# Machine-learning estimates for possibly hypothetical materials (not calculations)

At the ML-r2SCAN+rVV10 level, a-Zr-Y-Hf-O (cation ratio Zr:Y:Hf = 52:35:13) (remark: a learned potential made the glass) shows a modulus of elasticity in tension of 133 GPa. At the ML-r2SCAN+rVV10 level, amorphous tantalum-tellurium-selenium (72 at.% Ta, 11 at.% Te and 17 at.% Se) (remark: a learned potential made the glass) shows a mass density of 13.05 g/cm^3. According to an ML model of a dielectric-dependent hybrid + SOC, the junction between KNbO3 and SrHfxSn1−xO3 (x = 0.25) on SrSnO3(001) (remark: this method failed a lab check) has a VBO (KNbO3 − SrHf0.25Sn0.75O3) of 0.76 eV. At the ML-r2SCAN+rVV10 level, a-P-Ga-Zn-O (cation ratio P:Ga:Zn = 65:19:16) (remark: a learned potential made the glass) shows a modulus of elasticity in tension of 55 GPa. At the ML-r2SCAN+rVV10 level, Pm-3m HfIr3(110) on P63/mmc InGaO3(0001) (remark: this method failed a lab check) shows a work of separation (WoS) of 2.36 J/m². At the ML-r2SCAN with HSE06 band edges level, an IrTe2/F-terminated diamond(111) stack (remark: this method failed a lab check) shows a Schottky barrier to the conduction band of 1.36 eV. At the ML model of a dielectric-dependent hybrid + SOC level, the junction between KNbO3 and BiAlxGa1−xO3 (x = 0.5) on CaZr0.5Ge0.5O3(001) (remark: this method failed a lab check) shows a VBO (KNbO3 − BiAl0.5Ga0.5O3) of -0.74 eV. At the ML-r2SCAN meta-GGA level, Sc6Pd2In (I4122) shows a plasma energy of 1.65 eV. At the ML-r2SCAN+rVV10 level, the (110) surface of Li2ZnSiTe4 (I-4) shows an ionization energy of 5.60 eV. At the ML-r2SCAN+rVV10 level, FeAl2O3F3 (Cm) shows a bulk elastic modulus of 163 GPa. At the ML-r2SCAN meta-GGA level, the a-SiO2/a-HfO2 interface with W–B oxide interlayer (cation ratio 75:25) (remark: a learned potential made the glass; this method failed a lab check; the HfO2 is largely crystalline) shows a shift in threshold voltage of -0.209 V. According to ML-r2SCAN meta-GGA, the yttrium barium fluoride YBaF5 (C2/c) has an average electron effective mass of 1.58 m0. At the ML-r2SCAN+rVV10 level, Sr4N2Cl5(011) surface (Immm) shows an ionization energy of 4.36 eV. At the ML-r2SCAN+rVV10 level, LaYO3(110) [Pnma] deposited on BaHfN2(001) [P4/nmm] (remark: this method failed a lab check) shows a work of separation (WoS) of 1.11 J/m². At the ML-r2SCAN meta-GGA level, the interchange of one Ag atom and one Cu atom in Ag2Cu(PO3)4 (P-1) (charge: 0) shows a defect formation energy E_form of a closely spaced antisite pair of 0.87 eV. According to ML-r2SCAN+rVV10, a film of Au(001) on Al-ended 211 MAX-structured Ti2AlC(0001) (remark: this method failed a lab check) has an interfacial cleavage energy of 3.21 J/m².